Properties predicted by machine learning for known or invented materials

1. Na in Pd at 800 K: ML-r2SCAN intergranular segregation free energy -0.21 eV
2. CuAsTeSe (P2_1/c, #14): ML-r2SCAN (remark: without LO-TO splitting) highest-frequency Γ mode without LO–TO splitting 234 cm⁻¹
3. La2CuAs3O (Pnma, #62): ML-HSE06 predicted bandgap 0.00 eV
4. Nb2Se3 on AlGaN2(0001): ML-r2SCAN interfacial energy 1.40 J/m2
5. BL AlSiSe3: ML-r²SCAN+rVV10 (remark: this method failed a lab check) ideal work of separation 0.246 J/m2
6. Pd5MnAl4 (P4/mmm, #123): ML-r2SCAN plasma frequency 6.33 eV
7. GaN with an Al0.7Nb0.3O1.8 overlayer: ML-r²SCAN with hybrid band edges (remark: a learned potential made the glass; this method failed a lab check) conduction band offset (barrier for electrons) 1.68 eV
8. NbSi(11-24) surface (P6_3/mmc, #194): ML-r2SCAN work function φ 4.18 eV
9. Ba3SiO (Pnma): ML-r²SCAN+rVV10 bulk modulus B 41.4 GPa
10. amorphous Si48In43P9 oxynitride with 20% N: ML-r²SCAN+rVV10 (remark: a learned potential made the glass) density ρ 4.45 g cm⁻³
11. CaLaSn4Ir2 (Pnn2): ML-r2SCAN shear modulus 38.9 GPa
12. RhTe2–monolayer SnS interface: ML-r²SCAN+rVV10 work of adhesion W_adh for rigid separation 0.40 J/m2
13. La4Y3Mg(1 0 3) surface (P4/mmm, #123): ML-r2SCAN work function φ 3.14 eV
14. Si(110) with a Ni3B overlayer, with Er segregation: ML-r²SCAN with HSE06 band edges (remark: this method failed a lab check; 4f levels left out) n-type barrier height 0.40 eV
15. Ni6NRu (I4/mmm): ML-r2SCAN shear modulus 89 GPa
16. LaAu3Sn2(0 0 1) surface (C2/m, #12): ML-r2SCAN work function φ 4.39 eV
17. CsTa16C8P4Se8 (P-6m2, #187): ML-r2SCAN shear modulus 31.5 GPa
18. La12Te2As9Ru12 (I4/mmm, #139), arsenic vacancy hopping, path: the easiest: ML-r²SCAN on a learned potential's paths migration barrier 2.10 eV
19. MnTaN2(21-30) surface (P6_3/mmc, #194): ML-PBEsol work function φ 4.05 eV
20. Cd2P6O17 (P2_1/c, #14): ML-GW (G0W0 from r²SCAN) predicted bandgap 8.20 eV
21. glassy Ta-Hf-B-O-N (cation ratio Ta:Hf:B = 51:31:18, N/(N+O) = 0.2): ML-r2SCAN (remark: a learned potential made the glass) ε(0) 18.4
22. CaSnO3/NaTaO3 interface, strained to Sr0.5Ca0.5HfO3 (001): an ML model of a dielectric-dependent hybrid + spin-orbit coupling (remark: this method failed a lab check) conduction-band edge of the second layer above that of the first layer 0.02 eV
23. cubic ScAs(100)/rhombohedral RbLuS2(10-14) interface: ML-r²SCAN+rVV10 with HSE06 band edges (remark: this method failed a lab check) n-type barrier height 1.27 eV
24. SrIr2Zn (R-3m, #166): ML-r2SCAN predicted bandgap 0.00 eV
25. Ag2Se (Cmcm), (102) surface, from the bulk band edges: ML-HSE06 ionization energy 5.77 eV
26. glassy InHfGaSiOx (In:Hf:Ga:Si = 71:15:10:4): ML-r²SCAN+rVV10 (remark: a learned potential made the glass) density ρ 6.99 g cm⁻³
27. ZnS(110) with a V2C overlayer: ML-r²SCAN with HSE06 band edges (remark: this method failed a lab check) n-type barrier height 1.12 eV
28. C11H8BrNO3 (P-1, #2): ML-r²SCAN+rVV10 mh* 7.7 mₑ
29. glassy TiAlSiHfOx (Ti:Al:Si:Hf = 53:26:13:8): ML-r²SCAN+rVV10 (remark: a learned potential made the glass) density ρ 4.02 g cm⁻³
30. Ta3Rh3Pt2 (Pmmm, #47): ML-r2SCAN predicted bandgap 0.00 eV
31. LiThIr4 (F-43m, #216): ML-r2SCAN plasma frequency 3.12 eV
32. alpha-anhydrous magnesium sulfate, lithium atom occupying a magnesium lattice site: ML-r²SCAN with HSE06 band edges (remark: further charges may be stable) (0/−1) CTL above the VBM 1.80 eV